Surrogate-model predictions

According to ML-predicted DFT-HSE06, a Mo atom occupying a Ga lattice site paired with a F interstitial defect in GaN has a binding energy (positive if they attract) (Mo_Ga(+2) + F_i(-1) → Mo_Ga–F_i(+1)) of 1.34 eV.

According to estimated DFT-HSE06, a Lu atom occupying a Si lattice site paired with a Sn atom occupying a Si lattice site in ZrSiO4 in I41/amd has a binding energy (positive if they attract) (Fermi level at mid-gap) of -0.02 eV.

At the estimated DFT-HSE06 level, a F atom occupying an O lattice site paired with a C interstitial defect in o-HfO2 in Pca21 shows a binding energy (positive if they attract) (F_O(+1) + C_i(-2) → F_O–C_i(-1)) of 0.81 eV.

According to ML-predicted DFT-HSE06, a Ga atom occupying a Si lattice site paired with a Ta atom occupying a Si lattice site in β-Si3N4 has a binding energy (positive if they attract) (Ga_Si(-1) + Ta_Si(-1) → Ga_Si–Ta_Si(-2)) of -0.44 eV.

At the ML-estimated DFT-HSE06 level, a La atom occupying a Mo lattice site paired with a Se atom occupying a S lattice site in 2H-MoS2 shows a binding energy (positive if they attract) (La_Mo(0) + Se_S(0) → La_Mo–Se_S(0)) of 0.03 eV.

According to ML-estimated DFT-HSE06, a Ba atom occupying a Si lattice site paired with a Sn atom occupying a Si lattice site in 3C-SiC has a binding energy (positive if they attract) (between neutral defects) of 0.09 eV.

According to ML-DFT-HSE06, Ag on Ga's site next to Cl on O's site in β-Ga2O3 in C2/m has a binding energy (positive if they attract) (Fermi level at the conduction band's bottom) of 1.46 eV.

According to ML-predicted DFT-HSE06, a Fe atom occupying an Al lattice site paired with a Ti atom occupying an Al lattice site in AlN has a binding energy (positive if they attract) (Fermi level at mid-gap) of 0.25 eV.

According to ML-predicted DFT-HSE06, an Ag atom occupying an In lattice site paired with a Cl interstitial defect in CuAu-I ordered GaInAs2 in P-4m2 (an ordered alloy) has a binding energy (positive if they attract) (Ag_In(-1) + Cl_i(+1) → Ag_In–Cl_i(0)) of 0.73 eV.

At the estimated DFT-HSE06 level, an As atom occupying an In lattice site paired with a N atom occupying a P lattice site in InP shows a binding energy (positive if they attract) (As_In(+1) + N_P(0) → As_In–N_P(+1)) of 0.28 eV.

According to ML-estimated DFT-HSE06, Be on Ga's site next to Zr on Ga's site in zinc-blende GaP in F-43m has a binding energy (positive if they attract) (Be_Ga(-1) + Zr_Ga(+1) → Be_Ga–Zr_Ga(0)) of 0.44 eV.

At the ML-estimated DFT-HSE06 level, Cl on Te's site next to interstitial Mn in ZnTe in F-43m shows a binding energy (positive if they attract) (Cl_Te(-1) + Mn_i(0) → Cl_Te–Mn_i(-1)) of 0.75 eV.

At the estimated DFT-HSE06 level, a Lu atom occupying a Zr lattice site paired with interstitial O in monoclinic ZrO2 shows a binding energy (positive if they attract) (Lu_Zr(-1) + O_i(+2) → Lu_Zr–O_i(+1)) of 0.78 eV.

At the ML-DFT-HSE06 level, Ag on Zn's site next to C on O's site in wurtzite ZnO in P63mc shows a binding energy (positive if they attract) (Ag_Zn(0) + C_O(+1) → Ag_Zn–C_O(+1)) of 2.14 eV.

According to ML-predicted DFT-HSE06, a Li atom occupying a Si lattice site paired with a Li interstitial defect in quartz (SiO2) in P3221 has a binding energy (positive if they attract) (Li_Si(-2) + Li_i(+1) → Li_Si–Li_i(-1)) of 3.32 eV.

At the surrogate DFT-HSE06 level, a C atom occupying an O lattice site paired with a La atom occupying a Sn lattice site in rutile SnO2 shows a binding energy (positive if they attract) (C_O(+6) + La_Sn(-1) → C_O–La_Sn(+5)) of 3.68 eV.

At the ML-DFT-HSE06 level, a substitutional P atom paired with a substitutional Zn atom in Ge shows a binding energy (positive if they attract) (between neutral defects) of 1.65 eV.

According to surrogate DFT-HSE06, a Cl interstitial defect paired with a Li interstitial defect in α-Al2O3 in R-3c has a binding energy (positive if they attract) (Cl_i(-1) + Li_i(+1) → Cl_i–Li_i(0)) of 0.96 eV.

According to surrogate DFT-HSE06, La on Ca's site next to W on Ca's site in CaF2 in Fm-3m has a binding energy (positive if they attract) (between neutral defects) of 1.57 eV.

At the ML-estimated DFT-HSE06 level, an Y atom occupying a Si lattice site paired with a Si monovacancy in sinoite (Si2N2O) shows a binding energy (positive if they attract) (Y_Si(-1) + v_Si(-2) → Y_Si–v_Si(-3)) of 0.31 eV.

According to ML-DFT-HSE06, a Fe atom occupying a Be lattice site paired with a Sr atom occupying a Be lattice site in α-BeO has a binding energy (positive if they attract) (between neutral defects) of 0.28 eV.

According to estimated DFT-HSE06, a Ca atom occupying a B lattice site paired with a B monovacancy in c-BN has a binding energy (positive if they attract) (Fermi level at the conduction band's bottom) of -0.51 eV.

According to surrogate DFT-HSE06, interstitial Li next to interstitial Li in diamond cubic Si in Fd-3m has a binding energy (positive if they attract) (Li_i(+1) + Li_i(+1) + 2 e⁻ → Li_i–Li_i(0)) of -0.03 eV.

At the estimated DFT-HSE06 level, a Ga-on-O antisite defect paired with a S atom occupying an O lattice site in ZnGaInO4 in P2/m (an ordered alloy) shows a binding energy (positive if they attract) (Ga_O(-1) + S_O(0) → Ga_O–S_O(-1)) of 0.64 eV.